Surrogate-model predictions

When an orthorhombic CaAg(001)/tetragonal Si3Ge(112) [diamond structure (110)] junction is calculated with ML-r²SCAN+rVV10 (remark: this method failed a lab check: work of separation), the work per unit area to separate the interface into two free surfaces is 2.2 J/m^2.
When a tetragonal MoSi2(001)/tetragonal SrNb4O6(001) junction is calculated with ML-r²SCAN+rVV10, the work per unit area to separate the interface into two free surfaces is 1.28 J/m^2.
When P4/mmm CoPt(001) on P21/m ZrTe3(001) is calculated with ML-r²SCAN+rVV10, the work per unit area to separate the interface into two free surfaces is 1.81 J/m^2.
We ran ML-r²SCAN+rVV10 on a rhombohedral CsICl2(10-11)/cubic BeSe(110) junction and found that its work per unit area to separate the interface into two free surfaces is 0.35 J/m^2.
We ran ML-r²SCAN+rVV10 on P-3m1 PtSe2(0001) on I41md NbP(001) and found that its work per unit area to separate the interface into two free surfaces is 2.36 J/m^2.
When an orthorhombic CoB(001)/orthorhombic Pt2Ge3(100) junction is calculated with ML-r²SCAN+rVV10, the work per unit area to separate the interface into two free surfaces is 3.36 J/m^2.
We ran ML-r²SCAN+rVV10 on P63/mcm Ti5Si3(10-10) on P42/mnm MoO2(101) and found that its work per unit area to separate the interface into two free surfaces is 3.95 J/m^2.
We ran ML-r²SCAN+rVV10 on the Ni(001)–TaB(101) (CrB structure) interface (remark: this method has passed no lab check, and failed one on pairs that react) and found that its reversible work per unit area to separate the interface into two free surfaces is 4.69 J/m^2.
We ran ML-r²SCAN+rVV10 on Fm-3m Au(100) on P63/mcm Y5Ge3(10-10) and found that its work per unit area to separate the interface into two free surfaces is 3.31 J/m^2.
We ran ML-r²SCAN+rVV10 on an orthorhombic In4Se3(100)/cubic SrTiO3(100) junction and found that its work per unit area to separate the interface into two free surfaces is 0.85 J/m^2.
When a zinc-blende ZnTe(110)/orthorhombic FeSe2(101) junction is calculated with ML-r²SCAN+rVV10, the work per unit area to separate the interface into two free surfaces is 0.27 J/m^2.
When F-43m BeS(110) on F-43m GaSb(110) is calculated with ML-r²SCAN+rVV10, the work per unit area to separate the interface into two free surfaces is 0.21 J/m^2.
When a tetragonal SrS2(112)/rhombohedral MoS2(0001) junction is calculated with ML-r²SCAN+rVV10, the work per unit area to separate the interface into two free surfaces is 0.42 J/m^2.
We ran ML-r²SCAN+rVV10 on P-6m2 TaN(10-10) on Pm-3m ThTe(100) and found that its work per unit area to separate the interface into two free surfaces is 3.33 J/m^2.
When a tetragonal PdHg(101)/trigonal Te(10-10) junction is calculated with ML-r²SCAN+rVV10 (remark: this method failed a lab check: work of separation), the work per unit area to separate the interface into two free surfaces is 0.97 J/m^2.
When a bcc Li(110)/orthorhombic CsCuO(100) junction is calculated with ML-r²SCAN+rVV10 (remark: this method failed a lab check: work of separation), the work per unit area to separate the interface into two free surfaces is 0.73 J/m^2.
We ran ML-r²SCAN+rVV10 on an antifluorite Ir2P(100)/orthorhombic YGe3(010) junction and found that its work per unit area to separate the interface into two free surfaces is 5.14 J/m^2.
We ran ML-r²SCAN+rVV10 on a fcc Cu(111)/trigonal SnSe2(0001) junction (remark: this method failed a lab check: work of separation) and found that its work per unit area to separate the interface into two free surfaces is 1.4 J/m^2.
When a C15 YNi2(100)/cubic PtAl(110) junction is calculated with ML-r²SCAN+rVV10, the work per unit area to separate the interface into two free surfaces is 3.3 J/m^2.
We ran ML-r²SCAN+rVV10 on a fcc Ni(100)/monoclinic In2Ge2O7(110) junction (remark: this method failed a lab check: work of separation) and found that its work per unit area to separate the interface into two free surfaces is 1.84 J/m^2.
We ran ML-r²SCAN+rVV10 on an A15 Nb3Te(111)/orthorhombic RuP2(010) junction (remark: this method failed a lab check: work of separation) and found that its work per unit area to separate the interface into two free surfaces is 3.19 J/m^2.
We ran ML-r²SCAN+rVV10 on a hexagonal Hf(10-11)/orthorhombic Ca2SnO4(010) junction (remark: this method failed a lab check: work of separation) and found that its work per unit area to separate the interface into two free surfaces is 5.21 J/m^2.
We ran ML-r²SCAN+rVV10 on a B2 YAg(111)/fluorite-type NiSi2(111) junction and found that its work per unit area to separate the interface into two free surfaces is 2.54 J/m^2.
We ran ML-r²SCAN+rVV10 on a tetragonal TaMoN(001)/D0a TaNi3(001) junction and found that its work per unit area to separate the interface into two free surfaces is 2.55 J/m^2.
When a cubic AuZn(100)/fcc Ag(110) junction is calculated with ML-r²SCAN+rVV10, the work per unit area to separate the interface into two free surfaces is 2.27 J/m^2.
We ran ML-r²SCAN+rVV10 on Fm-3m VN(100) on Fm-3m Co2MnSn(110) and found that its work per unit area to separate the interface into two free surfaces is 2.7 J/m^2.
We ran ML-r²SCAN+rVV10 on an orthorhombic Pt2Ge3(100)/hexagonal PtSb(10-10) junction and found that its work per unit area to separate the interface into two free surfaces is 1.65 J/m^2.
When a η′-Cu6Sn5(110)/orthorhombic Ru5Si3(010) junction is calculated with ML-r²SCAN+rVV10, the work per unit area to separate the interface into two free surfaces is 3.26 J/m^2.
When a hexagonal Be(10-10)/rhombohedral Sr2NBr(10-11) junction is calculated with ML-r²SCAN+rVV10 (remark: this method failed a lab check: work of separation), the work per unit area to separate the interface into two free surfaces is 0.78 J/m^2.
When a C40 TaGe2(0001)/rock-salt TbN(100) junction is calculated with ML-r²SCAN+rVV10 (remark: this method failed a lab check: work of separation), the work per unit area to separate the interface into two free surfaces is 2.05 J/m^2.
When Pm-3m TiRe(100) on P6/mmm YCu5(10-10) is calculated with ML-r²SCAN+rVV10, the work per unit area to separate the interface into two free surfaces is 3.98 J/m^2.
We ran ML-r²SCAN+rVV10 on I4/mmm NbPd3(112) on Pm-3m YB6(111) and found that its work per unit area to separate the interface into two free surfaces is 3.4 J/m^2.